# Properties predicted by machine learning for possibly hypothetical materials (not simulated directly)

Q: What does ML-HSE06 give for a-TiO2–SiO2–Y2O3 (66.7 mol% TiO2, 24 mol% SiO2, 9.3 mol% Y2O3) (remark: a learned potential made the glass)?
A: The estimated E_gap (incl. tail states) is 4.21 eV.

Task: estimate the ML-r2SCAN+rVV10 result for D8m V5Si3(100)/orthorhombic NiSi(111) (remark: this method failed a lab check).
Answer: ideal work of separation 4.54 J/m2

Q: What does ML-r2SCAN give for In3Mo in contact with amorphous HfO2, with 4.5 interfacial O atoms per nm² (remark: a learned potential made the glass)?
A: The work of separation W_sep without relaxation is 2.10 J/m2.

Q: What does ML-r2SCAN give for the (331) surface of ZrRh2Cd in Fm-3m?
A: The vacuum work function is 4.08 eV.

Q: What does ML-r2SCAN give for Mg74Nb18B8 metallic glass (remark: a learned potential made the glass)?
A: The ρ is 2.82 g/cc.

Q: What does ML-r2SCAN, from the Fermi surface give for tetragonal Pr2ZrNi2 in P4/mbm?
A: The mean free-carrier plasma frequency ω_pl is 2.81 eV.

Q: What does ML-r2SCAN with HSE06 band edges give for Sb on Se's site in FeSe2 in Pnnm (remark: further charges may be stable)?
A: The (0/-1) CTL above the VBM is 0.67 eV.

Q: What does ML-r2SCAN give for a neutral missing Ru atom in hexagonal YRu2Zn3 in P6/mmm (ruthenium chemical potential at its upper limit)?
A: The defect formation energy is 0.40 eV.

Q: What does ML-HSE06+SOC give for GaAs0.5Sb0.5/AlAs0.3125Sb0.6875 on In0.125Al0.875Sb(001) (remark: this method failed a lab check)?
A: The band offset CBM(AlAs0.3125Sb0.6875) − CBM(GaAs0.5Sb0.5) is 0.75 eV.

Q: What does ML-r2SCAN+rVV10 with HSE06 band edges give for cubic Ir(111)/rock-salt TmN(100) (remark: this method failed a lab check; 4f levels left out)?
A: The Schottky barrier Φ_n is 0.24 eV.

Q: What does ML-r2SCAN give for the a-SiO2/a-HfO2 interface with Sr–Ac oxide interlayer (cation ratio 75:25) (remark: a learned potential made the glass; this method failed a lab check; the HfO2 is largely crystalline)?
A: The change in threshold voltage is -1.047 V.

Task: estimate the ML-r2SCAN result for a film of TaIr3 on AlGaN2(000-1).
Answer: specific interface energy γ_i 2.31 J/m2